Estimates, from a fitted model

Columns: ML-estimated fundamental band gap [eV]; ML-estimated bulk modulus [GPa]; ML-estimated enthalpy of formation from the elements [eV per atom]; ML-estimated thermal conductivity [W/(m K)]; ML-estimated θ_D [K]
Gd0.1Sm4.9Y3O12: 5.1 140 -3.8 3.28 420
MnZn2O4: 2.0 170 -1.9 3.31 480
La0.2Nd1.8TeO2: 2.5 80 -3.2 3.23 270
RuTe0.25Se0.75O4: 1.7 56 -1.0 2.37 310
Sr1.4Zn0.6Sb2Se3O2 (P21/c): 1.8 38 -1.4 0.75 210
In0.92Ga0.08Te: 0.53 28 -0.39 0.83 160
Si2BrO: 2.1 23 -1.1 5.2 260
Rb3Mn2P5S18 (Cc): 2.8 20 -0.74 1.22 210
Rb2Cd3Br8: 3.8 15 -1.4 0.50 130
CsSnBr2.19Cl0.81: 2.1 18 -1.4 0.54 140
PrSbTeSe2 (R-3m): 0.55 44 -1.1 0.73 190
Fe2BNb3O12: 2.4 160 -2.5 3.51 510
SrBe2As2: 1.4 69 -0.74 8.7 390
ScKTe2 (R-3m): 1.7 32 -1.4 1.98 210
NaEuPtS4: 1.0 48 -1.2 1.73 210
SrYGaSe0.3O3.7: 3.8 110 -3.1 2.42 410